Estimates for ideal, clean interfaces

## Sr(111) coating on B-terminated ScB2(0001)
surrogate r2SCAN+rVV10 results
remark: this method has passed no lab check, and failed one on pairs that react
work of separation: 3.1 J/m²

## Im-3m Na(111) on Pm-3m TbMg(110)
surrogate r2SCAN+rVV10 results
work of separation: 0.7 J/m²

## TiTe2(0001)/CrI3(0001) interface
surrogate r2SCAN+rVV10 results
remark: this method failed a lab check: work of separation
work of separation: 0.2 J/m²

## Ag2F(01-11)/Y3Ge5(001) interface
surrogate r2SCAN+rVV10 results
work of separation: 1.7 J/m²

## MgCu2(111)/ZnSnAs2(110) interface
surrogate r2SCAN+rVV10 results
remark: this method failed a lab check: work of separation
work of separation: 1.7 J/m²

## Zr(10-11)/BaPd(010) interface
surrogate r2SCAN+rVV10 results
work of separation: 1.8 J/m²

## TiW(111) [bcc (111)]/ZrTe3(001) interface
surrogate r2SCAN+rVV10 results
work of separation: 2.7 J/m²

## RuAl(111)/WN(0001) interface
surrogate r2SCAN+rVV10 results
work of separation: 5.9 J/m²

## CdP2(100)/Ca4Sb2O(001) interface
surrogate r2SCAN+rVV10 results
work of separation: 0.6 J/m²

## SrPd2(111)/CaMg2N2(0001) interface
surrogate r2SCAN+rVV10 results
remark: this method failed a lab check: work of separation
work of separation: 1.1 J/m²

## Pnma CaH2(001) on P63mc InN(10-10)
surrogate r2SCAN+rVV10 results
work of separation: 1.9 J/m²

## LaCuO3(11-20)/Cu3TaSe4(110) interface
surrogate r2SCAN+rVV10 results
remark: this method failed a lab check: work of separation
work of separation: 0.9 J/m²